| formula | symmetry | system | method | formation energy without structural relaxation [eV] |
|---|---|---|---|---|
| Ca3AlAs3 | Cmce | neutral Al vacancy, Al-rich | ML-r2SCAN+rVV10 | 4.1 |
| Mg4Nb2Te9 | P-3c1 | neutral Te vacancy, Te-rich | ML-DFT (r2SCAN) | 2.6 |
| Zr3InC | Pm-3m | neutral In vacancy, In-rich | ML-DFT (r2SCAN) | 4.0 |
| hexagonal Co$_{2}$Al | No. 194 | neutral missing Co atom (VCo), under cobalt-rich conditions | ML-DFT (r2SCAN) | 1.3 |
| hexagonal AlSi$_{3}$ | No. 194 | neutral missing Si atom (VSi), under silicon-rich conditions | ML-DFT (r2SCAN) | 1.8 |
| Ir4Zn | P4/nbm | neutral Zn vacancy, Zn-rich | ML-DFT (r2SCAN) | 1.9 |
| orthorhombic BaLaNiPd | No. 59 | neutral missing Pd atom (VPd), under palladium-rich conditions | ML-DFT (r2SCAN) | 1.8 |
| scheelite-type potassium perrhenate | - | neutral missing Re atom (VRe), under rhenium-rich conditions | ML-DFT (r2SCAN) | 18 |
| rhombohedral Sc$_{2}$NbC | No. 166 | neutral missing C atom (VC), under carbon-rich conditions | ML-DFT (r2SCAN) | 2.3 |
| monoclinic PoAs$_{2}$Se$_{2}$O$_{11}$ | No. 5 | neutral missing As atom (VAs), under arsenic-rich conditions | ML-DFT (r2SCAN) | 12 |
| CuIn2 | P-3m1 | neutral Cu vacancy, Cu-rich | ML-r2SCAN+rVV10 | 0.5 |
| cubic ZrFe$_{4}$In | No. 216 | neutral missing In atom (VIn), under indium-rich conditions | ML-DFT (r2SCAN) | 2.9 |
| Y3Ni4Ga12 | Cmce | neutral Y vacancy, Y-rich | ML-DFT (r2SCAN) | 3.3 |
| trigonal Ti$_{2}$P | No. 164 | neutral missing Ti atom (VTi), under titanium-rich conditions | ML-DFT (r2SCAN) | 2.7 |
| tetragonal MgHfPt$_{2}$Sb$_{2}$ | No. 122 | neutral missing Mg atom (VMg), under magnesium-rich conditions | ML-DFT (r2SCAN) | 2.4 |
| orthorhombic BiGa$_{3}$O$_{6}$ | No. 29 | neutral missing Bi atom (VBi), under bismuth-rich conditions | ML-DFT (r2SCAN) | 9 |
| rhombohedral germanium selenide | No. 160 | neutral missing Ge atom (VGe), under germanium-rich conditions | ML-r2SCAN+rVV10 | 0.6 |
| orthorhombic lanthanum(III) telluride | No. 70 | neutral missing La atom (VLa), under lanthanum-rich conditions | ML-r2SCAN+rVV10 | 8 |
| monoclinic Zr$_{3}$Sb$_{4}$ | No. 12 | neutral missing Zr atom (VZr), under zirconium-rich conditions | ML-r2SCAN+rVV10 | 3.4 |
| orthorhombic La$_{2}$Sm$_{2}$Nb$_{2}$O$_{11}$ | No. 59 | neutral missing Nb atom (VNb), under niobium-rich conditions | ML-r2SCAN+rVV10 | 19 |
| orthorhombic CaNb$_{2}$O$_{4}$ | No. 62 | neutral missing Nb atom (VNb), under niobium-rich conditions | ML-DFT (r2SCAN) | 5 |
| orthorhombic NiPt$_{2}$Ga$_{3}$ | No. 65 | neutral missing Ni atom (VNi), under nickel-rich conditions | ML-DFT (r2SCAN) | 0.6 |
| rhombohedral HfZn$_{4}$As$_{6}$P$_{2}$ | No. 148 | neutral missing Zn atom (VZn), under zinc-rich conditions | ML-DFT (r2SCAN) | 1.9 |
| monoclinic PoSe$_{2}$ | No. 14 | neutral missing Se atom (VSe), under selenium-rich conditions | ML-r2SCAN+rVV10 | 1.4 |